* palladium(111)/rutile-type titanium dioxide (100) stack: ML-r²SCAN+rVV10 with HSE06 band edges Schottky barrier Φn 0.48 eV